# Learned estimates of DFT results (not first-principles results)

compound	space group	system	method	remark	result
1L-GeS in contact with RhTe₂	-	-	ML-r²SCAN+rVV10	-	unrelaxed W_sep 0.3 J m⁻²
Hf2NbB2	Cmmm	(110) surface	ML-DFT-r2SCAN	-	surface energy σ 2.9 J m⁻²
CaF₂	Fm3̄m	copper interstitial	ML-DFT-HSE06	further charges may be stable	ε(0/+1) − E_v 7.5 eV
Cs₃Li₇LaPu₂BiTe₈	C2/m	-	ML-r²SCAN+rVV10	-	K_0 26 GPa
La16C	P3m1	(10-10) surface	ML-RPBE	-	RPBE adsorption energy of O -3.2 eV
Ti₂Pt₃Al₂Ge₂	P3m1	-	ML-DFT-r2SCAN	-	plasma frequency ω_p 2.4 eV
Sc₃Ru₄In	Im3̄m	-	ML-DFT-r2SCAN	-	formation energy from the elements -0.5 eV/atom
O in the Cu matrix (T = 700 K)	-	-	ML-DFT-r2SCAN	-	grain boundary segregation free energy -0.8 eV
a-SiO₂/a-HfO₂ interface with Ba–Be oxide interlayer (cation ratio 75:25)	-	-	ML-DFT-r2SCAN	a learned potential made the glass; this method failed a lab check; the HfO2 is largely crystalline	threshold-voltage change (ΔV_TH) -1.16 V
Sc₁₅AlTa₁₆O₆₄	C2	-	ML-DFT-r2SCAN	-	formation energy from the elements -3.5 eV/atom
Ir(111) [Fm3̄m]/Ta₂Te₃(201̄) [C2/m] interface	-	-	ML-r²SCAN+rVV10	this method failed a lab check	interface separation energy 1.4 J m⁻²
CuZr/HfSiO₄ gate stack	-	-	ML-DFT-r2SCAN	a learned potential made the glass	rigid work of separation 2.3 J m⁻²
amorphous La55Co45 oxide	-	-	ML-r²SCAN+rVV10	a learned potential made the glass	gravimetric density 6.1 g/cm3
Ca3Mg8	Immm	(010) surface	ML-DFT-r2SCAN	-	workfunction 3.3 eV
Al₀.₁₂₅Ga₀.₈₇₅As₀.₃₇₅Sb₀.₆₂₅/In₀.₂₅Ga₀.₇₅As₀.₆₂₅P₀.₃₇₅ interface (substrate: Si₀.₀₃Ge₀.₉₇(001))	-	-	ML-HSE06 + SOC	this method failed a lab check	conduction band offset (In₀.₂₅Ga₀.₇₅As₀.₆₂₅P₀.₃₇₅ relative to Al₀.₁₂₅Ga₀.₈₇₅As₀.₃₇₅Sb₀.₆₂₅) -0.3 eV
Sc₂CS	R3̄m	-	ML-DFT-r2SCAN	-	room-temperature resistivity 36 uOhm cm
monolayer GeS on ZrSiTe	-	-	ML-r²SCAN+rVV10	-	unrelaxed W_sep 0.3 J m⁻²
(112̄) Tc₅Sr surface	C2/m	-	ML-DFT-r2SCAN	-	surface energy σ 1.5 J m⁻²
Bi₂Al₄O₉(100) [Pbam]/Ho₂O₃(110) [Ia3̄] interface	-	-	ML-r²SCAN+rVV10	this method failed a lab check	interface separation energy 1.2 J m⁻²
C12H17NOZn	P-1	-	ML-r²SCAN+rVV10	-	K_0 12 GPa
Cs₂N₂Se	R3̄m	-	ML-r²SCAN+rVV10	-	CBM effective mass 1.1 m_0
Mg₂Zn₆Hg₄Te₆Se₃S₃	C2	-	ML-r²SCAN+rVV10	-	CBM effective mass 0.12 m_0
2L-Sb₃Cl₈	-	-	ML-r²SCAN+rVV10	this method failed a lab check	separation work 0.22 J m⁻²
YSi₂(001) [I4₁/amd] on UO₃(110) [Pm3̄m]	-	-	ML-r²SCAN+rVV10 with HSE06 band edges	this method failed a lab check	Schottky barrier height for electrons 0.4 eV
InTe(111) [Fm3̄m]/KBrO₃(112̄0) [R3m] interface	-	-	ML-r²SCAN+rVV10	this method failed a lab check	interface separation energy 0.3 J m⁻²
(111) Zr₅Ge₂Sb₂ surface	Cmcm	-	ML-r²SCAN+rVV10	-	surface energy σ 1.6 J m⁻²
In	I4/mmm	dilute Ni solute	ML-DFT-r2SCAN	-	heat of solution ΔH_sol from the pure element 0.9 eV
Ba₃BN₂Cl₃	R32	-	ML-r²SCAN+rVV10	-	K_0 41 GPa
CH₇N₅O₃	P1̄	-	ML-r²SCAN+rVV10	-	effective mass of a hole (m*_h) 9 m_0
Bi	R3̄m	dilute-limit Ag incorporation	ML-r²SCAN+rVV10	-	heat of solution ΔH_sol from the pure element 1.1 eV
FrNa2Pb2Br7	I4/mmm	-	ML-r²SCAN+rVV10	-	estimated energy band gap 2.4 eV
BaZnSe2	Pnma	S on Se's site	an ML model of the study of a defect (r²SCAN, against HSE06's band edges)	further charges may be stable	formation energy of the defect with the Fermi level at mid-gap, under growth conditions that favour it 0.2 eV